## (02-21)-oriented CuGe₄Pt₂ surface [R-3m]
an ML model of the study of adsorption in HSE06+D4 (starting from r2SCAN's structures) results
HSE06-D4 adsorption energy of OH: -0.3 eV

## copper(II) molybdate (CuMoO₄) [C2/c]
ML-r2SCAN+U results
E_f: -1.5 eV/atom

## Ca3BC17 [Amm2], neutral C vacancy, C-rich
ML-r2SCAN results
formation enthalpy: 3.0 eV

## HfNi₂Sc [Amm2]
ML-r2SCAN results
estimated bandgap: 0.0 eV

## (1 1 0)-oriented Rb₂Te₈V₃ surface [C2/m]
ML-r2SCAN+U results
specific surface energy: 0.2 J m-2

## (1 1 1)-oriented CoGeTe₃ surface [Pnma]
an ML model of the study of adsorption in HSE06 (starting from r2SCAN+rVV10's structures) results
CO adsorption energy (HSE06): -0.8 eV

## As₂K₂Ni [Fmmm]
ML-r2SCAN+rVV10 results
isotope-pure κph at T = 300 K, averaged over directions (BTE, r2SCAN): 1.4 W m-1 K-1

## B₆Ni₂₁Th₂ [P-62m]
ML-r2SCAN, quasi-harmonic to first order results
mean linear thermal expansion coefficient at 300 K from r2SCAN: 10 ppm/K

## C₁₈H₂₄O₂ [P-1]
ML-r2SCAN results
static dielectric constant κ: 3.7

## Al₂FeSi [P4₂/mnm]
ML-r2SCAN results
electrical resistivity at 300 K: 73 μΩ cm

## amorphous S₀.₄₇Se₀.₂₈Ge₀.₂₅
an ML model of a learned potential results
specific mass: 2.9 g/cm3

## (1 1 0)-oriented SiTcZr₂ surface [Fm-3m]
ML-r2SCAN results
C adsorption energy (r2SCAN): 1.0 eV

## AsBaF₂GaO₃ [P-62c], O-site vacancy, in the growth that favours it most
ML-r2SCAN with HSE06 band edges results
remark: further charges may be stable
defect formation energy E^f for a mid-gap Fermi level: 1.5 eV

## CoPd2As [Fm-3m]
ML-r2SCAN results
bare plasma frequency ωpl: 4.2 eV

## Ga₀.₃₇₅Al₀.₆₂₅As/Al₀.₅₆₂₅Ga₀.₄₃₇₅As₀.₃₇₅P₀.₆₂₅ heterostructure, coherently strained to (001)-oriented GaAs
ML-HSE06 with spin–orbit coupling results
remark: this method failed a lab check
band offset VBM(first layer) − VBM(second layer): 0.2 eV

## Os(10-10)/ZrNCl monolayer contact
ML-r2SCAN+rVV10 with HSE06 band edges results
remark: this method failed a lab check
n-SBH: 0.2 eV

## amorphous Ga76C24 at 2.505 g/cm³
ML-r2SCAN+rVV10 results
remark: a learned potential made the glass
formation energy relative to the pure elements: 0.2 eV/atom

## SrSnO₃/LaGa₀.₇₅Al₀.₂₅O₃ heterostructure, coherently strained to (001)-oriented GdScO₃
an ML model of a dielectric-dependent hybrid with spin–orbit coupling results
remark: this method failed a lab check
band offset VBM(first layer) − VBM(second layer): -0.8 eV

## C₅Co₃LiWY₄ [R-3m]
ML-r2SCAN results
bare plasma frequency ωpl: 1.6 eV

## (0001)-oriented As₂LiS₂TaTiZr surface [P6₃mc]
an ML model of the study of adsorption in HSE06 (starting from r2SCAN's structures) results
Ead of H using HSE06: 0.3 eV

## β-Al₀.₅In₀.₂₅Ga₁.₂₅O₃/β-In₀.₅Al₀.₅GaO₃ heterostructure, coherently strained to (−201)-oriented β-Ga₂O₃
an ML model of a dielectric-dependent hybrid with spin–orbit coupling results
remark: this method failed a lab check
band offset VBM(first layer) − VBM(second layer): -0.3 eV

## a-Ge₀.₉La₀.₁O₁.₄₂N₀.₃₅–GaN interface
ML-r2SCAN with hybrid band edges results
remark: a learned potential made the glass; this method failed a lab check
band offset CBM(insulator) − CBM(semiconductor): 0.9 eV

## B-terminated ScB₂(11−21)/TiN(001) interface
ML-r2SCAN+rVV10 results
remark: this method failed a lab check
work of separation (WoS): 2.4 J m-2

## UMoO5 [P2221]
ML-r2SCAN+U results
estimated bandgap: 1.0 eV

## Cu3Al [Pmmn], neutral Cu vacancy, Cu-rich
ML-r2SCAN results
formation enthalpy: 1.0 eV

## film of RuP₂(010) on BaAu₂O₄(100)
ML-r2SCAN+rVV10 with HSE06 band edges results
band offset VBM(film) − VBM(substrate): 0.9 eV

## SrCr2C2 [I4/mmm], (103) surface
ML-r2SCAN results
specific surface energy: 1.4 J m-2

## As₅B₃Mo [P3m1]
ML-r2SCAN+rVV10, quasi-harmonic to first order results
mean linear thermal expansion coefficient at 300 K from r2SCAN: 5 ppm/K

## Li₂Se(110) on an Y₃GaO₆(110) substrate
ML-r2SCAN+rVV10 results
remark: this method failed a lab check
work of interfacial separation: 1.1 J m-2

## Nb₆O₅Ti₄ [P4₂/mbc]
ML-r2SCAN results
remark: without LO-TO splitting
ω_max(Γ): 559 1/cm

## amorphous Ba53Si25Mg18Hf4 oxide
ML-r2SCAN with HSE06's shift results
remark: a learned potential made the glass; this method failed a lab check
estimated Tauc-plot optical bandgap: 5.1 eV

## (0001)-oriented Al₉Pd₃Y surface [R32]
ML-r2SCAN results
specific surface energy: 1.6 J m-2